Approximate values from a learned model for possibly hypothetical materials (not calculations):

At the ML-r²SCAN level, amorphous B-Ni-P (38 at.% Ni and 13 at.% P, balance B) (remark: a learned potential made the glass) shows a formation energy of 0.0 eV/atom.
According to ML-r²SCAN+rVV10, amorphous S-Ge-Si (37 at.% Ge and 10 at.% Si, balance S) (remark: a learned potential made the glass) has a formation energy of -0.3 eV/atom.
At the ML-r²SCAN+rVV10 level, amorphous AlSiON (29 at.% Al, 14.3 at.% Si, 26.1 at.% O and 30.6 at.% N) (remark: a learned potential made the glass) shows a formation energy of -2.1 eV/atom.
At the ML-r²SCAN level, Fe-B-Y-Si glass (12 at.% B, 8 at.% Y and 6 at.% Si, balance Fe) (remark: a learned potential made the glass) shows a formation energy of 0.0 eV/atom.
According to ML-r²SCAN+rVV10, amorphous titanium silicon indium oxide (Ti0.52Si0.31In0.17O1.915) (remark: a learned potential made the glass) has a formation energy of -3.0 eV/atom.
According to ML-r²SCAN+rVV10, amorphous MgSrON (35.9 at.% Mg, 20.2 at.% Sr, 19.8 at.% O and 24.2 at.% N) (remark: a learned potential made the glass) has a formation energy of -1.6 eV/atom.
According to ML-r²SCAN+rVV10, amorphous silicon zinc lanthanum phosphorus oxide (Si0.39Zn0.27La0.25P0.09O1.65) (remark: a learned potential made the glass) has a formation energy of -2.9 eV/atom.
According to ML-r²SCAN+rVV10, amorphous Ga-S-Te-Sn (29 at.% S, 21 at.% Te and 18 at.% Sn, balance Ga) (remark: a learned potential made the glass) has a formation energy of -0.4 eV/atom.
At the ML-r²SCAN+rVV10 level, amorphous W86Ge10Si4 oxide (remark: a learned potential made the glass) shows a formation energy of -2.2 eV/atom.
At the ML-r²SCAN+rVV10 level, amorphous B0.976N0.024:H (18 at.% H, 1.881 g/cc) (remark: a learned potential made the glass) shows a formation energy of 0.1 eV/atom.
According to ML-r²SCAN+rVV10, amorphous Se-Si-Ga-Ge (21 at.% Si, 17 at.% Ga and 9 at.% Ge, balance Se) (remark: a learned potential made the glass) has a formation energy of -0.3 eV/atom.
According to ML-r²SCAN+rVV10, amorphous Ti-doped HfO2 (4 cation % Ti) (remark: a learned potential made the glass) has a formation energy of -3.7 eV/atom.
According to ML-r²SCAN+rVV10, amorphous Hf42Ta30Si28 oxide (remark: a learned potential made the glass) has a formation energy of -3.3 eV/atom.
At the ML-r²SCAN level, Co-W-Al glass (34 at.% W and 12 at.% Al, balance Co) (remark: a learned potential made the glass) shows a formation energy of 0.2 eV/atom.
At the ML-r²SCAN+rVV10 level, amorphous C-Hf (19 at.% Hf, balance C, 2.116 g/cc) (remark: a learned potential made the glass) shows a formation energy of 0.2 eV/atom.
According to ML-r²SCAN+rVV10, amorphous Hf45Sc42Si10Al3 oxynitride with 35% N (remark: a learned potential made the glass) has a formation energy of -2.9 eV/atom.
At the ML-r²SCAN+rVV10 level, amorphous Ge-Se-S-Te (24 at.% Se, 21 at.% S and 19 at.% Te, balance Ge) (remark: a learned potential made the glass) shows a formation energy of -0.1 eV/atom.
At the ML-r²SCAN+rVV10 level, amorphous Ba46Te25S15Se14 (remark: a learned potential made the glass) shows a formation energy of -1.6 eV/atom.
At the ML-r²SCAN+rVV10 level, amorphous zirconium niobium hafnium oxide (Zr0.73Nb0.17Hf0.1O2.085) (remark: a learned potential made the glass) shows a formation energy of -3.5 eV/atom.
According to ML-r²SCAN+rVV10, amorphous As6Te62S32 (remark: a learned potential made the glass) has a formation energy of 0.1 eV/atom.
At the ML-r²SCAN+rVV10 level, amorphous Ga-N (12 at.% N, balance Ga, 2.382 g/cc) (remark: a learned potential made the glass) shows a formation energy of 0.0 eV/atom.
At the ML-r²SCAN+rVV10 level, amorphous Sn47Al38Nb15 oxide (remark: a learned potential made the glass) shows a formation energy of -2.4 eV/atom.
At the ML-r²SCAN+rVV10 level, amorphous P-Sr-N (41 at.% Sr and 17 at.% N, balance P, 2.160 g/cc) (remark: a learned potential made the glass) shows a formation energy of -1.0 eV/atom.
At the ML-r²SCAN+rVV10 level, amorphous Hf-Sc-O (cation ratio Hf:Sc = 84:16) (remark: a learned potential made the glass) shows a formation energy of -3.7 eV/atom.
At the ML-r²SCAN level, Fe-Ta-Co glass (18 at.% Ta and 16 at.% Co, balance Fe) (remark: a learned potential made the glass) shows a formation energy of 0.1 eV/atom.
At the ML-r²SCAN+rVV10 level, amorphous zinc strontium lanthanum oxide (Zn0.65Sr0.22La0.13O1.065) (remark: a learned potential made the glass) shows a formation energy of -2.2 eV/atom.
According to ML-r²SCAN+rVV10, amorphous germanium indium gallium oxide (Ge0.58In0.23Ga0.19O1.79) (remark: a learned potential made the glass) has a formation energy of -1.8 eV/atom.
At the ML-r²SCAN+rVV10 level, amorphous Si70Y30 oxynitride with 51% N (remark: a learned potential made the glass) shows a formation energy of -2.2 eV/atom.
At the ML-r²SCAN+rVV10 level, amorphous Mg34W29In22Sn15 oxide (remark: a learned potential made the glass) shows a formation energy of -2.3 eV/atom.
At the ML-r²SCAN+rVV10 level, amorphous tantalum lanthanum silicon oxide (Ta0.6La0.31Si0.09O2.145) (remark: a learned potential made the glass) shows a formation energy of -3.3 eV/atom.
According to ML-r²SCAN+rVV10, amorphous Ga43La57 (remark: a learned potential made the glass) has a formation energy of -0.4 eV/atom.
At the ML-r²SCAN+rVV10 level, amorphous Se-Si-In-Sb (30 at.% Si, 10 at.% In and 8 at.% Sb, balance Se) (remark: a learned potential made the glass) shows a formation energy of -0.3 eV/atom.